## melt-quenched amorphous Ga0.66Sc0.23Ta0.11O1.61
an ML model of a learned potential results
ρ_mass: 4.74 g/cm3

## melt-quenched amorphous Al0.52La0.31Si0.12Ta0.05O1.61
an ML model of a learned potential results
ρ_mass: 4.42 g/cm3

## melt-quenched amorphous Te0.62S0.27Al0.11
an ML model of a learned potential results
ρ_mass: 4.85 g/cm3

## amorphous Si14As9Te61Se16
an ML model of a learned potential results
ρ_mass: 4.80 g/cm3

## amorphous Sb59Al41 oxynitride with 26% N
an ML model of a learned potential results
ρ_mass: 4.55 g/cm3

## a-Ga0.71Si0.22Ge0.07
an ML model of a learned potential results
ρ_mass: 4.51 g/cm3

## melt-quenched amorphous La0.58Si0.38Ti0.04O1.71
an ML model of a learned potential results
ρ_mass: 4.94 g/cm3

## amorphous Si27.8Al4.7Ta1.4O66.1
an ML model of a learned potential results
ρ_mass: 2.43 g/cm3

## melt-quenched amorphous Ga0.42Te0.34Y0.24
an ML model of a learned potential results
ρ_mass: 5.02 g/cm3

## melt-quenched amorphous Al0.44Ta0.33Si0.23O1.94
an ML model of a learned potential results
ρ_mass: 4.34 g/cm3

## amorphous Si23Se77
an ML model of a learned potential results
ρ_mass: 3.35 g/cm3

## melt-quenched amorphous Ta0.92La0.08O2.42
an ML model of a learned potential results
ρ_mass: 6.09 g/cm3

## melt-quenched amorphous Si0.72La0.28O1.86
an ML model of a learned potential results
ρ_mass: 3.43 g/cm3

## melt-quenched amorphous Al0.48Si0.35Ca0.1Y0.07O1.63
an ML model of a learned potential results
ρ_mass: 2.86 g/cm3

## melt-quenched amorphous Te0.35Se0.32Ge0.17As0.16
an ML model of a learned potential results
ρ_mass: 4.73 g/cm3

## melt-quenched amorphous Ge0.45S0.36Ga0.12Sb0.07
an ML model of a learned potential results
ρ_mass: 4.16 g/cm3

## melt-quenched amorphous silicon scandium oxynitride (Si0.85Sc0.15O1.086N0.559)
an ML model of a learned potential results
ρ_mass: 2.73 g/cm3

## melt-quenched amorphous magnesium lanthanum tantalum oxynitride (Mg0.49La0.29Ta0.22O1.073N0.268)
an ML model of a learned potential results
ρ_mass: 5.61 g/cm3

## amorphous Al15Sb10S68Te7
an ML model of a learned potential results
ρ_mass: 3.03 g/cm3

## melt-quenched amorphous Sc0.63Si0.21Sr0.16O1.53
an ML model of a learned potential results
ρ_mass: 3.69 g/cm3

## melt-quenched amorphous silicon aluminum scandium oxynitride (Si0.71Al0.24Sc0.05O1.026N0.553)
an ML model of a learned potential results
ρ_mass: 2.73 g/cm3

## melt-quenched amorphous S0.34As0.28Se0.17Ga0.14Ge0.07
an ML model of a learned potential results
ρ_mass: 3.78 g/cm3

## melt-quenched amorphous Si0.79Al0.09La0.07Mg0.05O1.87
an ML model of a learned potential results
ρ_mass: 2.55 g/cm3

## melt-quenched amorphous S0.45As0.26Ga0.16Se0.13
an ML model of a learned potential results
ρ_mass: 3.53 g/cm3

## melt-quenched amorphous Si0.89Sr0.06Al0.05O1.92
an ML model of a learned potential results
ρ_mass: 2.35 g/cm3

## melt-quenched amorphous S0.61Se0.27Sb0.12
an ML model of a learned potential results
ρ_mass: 3.20 g/cm3

## melt-quenched amorphous Sc0.39Si0.35La0.26O1.67
an ML model of a learned potential results
ρ_mass: 4.16 g/cm3

## amorphous Si83Mg11Sr6 oxide
an ML model of a learned potential results
ρ_mass: 2.39 g/cm3

## amorphous Ti52Si48 oxynitride with 11% N
an ML model of a learned potential results
ρ_mass: 3.17 g/cm3

## melt-quenched amorphous Si0.72Mg0.18La0.1O1.77
an ML model of a learned potential results
ρ_mass: 2.78 g/cm3

## amorphous As39Ga19Te42
an ML model of a learned potential results
ρ_mass: 5.12 g/cm3

## amorphous Si88Sr7Mg5 oxide
an ML model of a learned potential results
ρ_mass: 2.38 g/cm3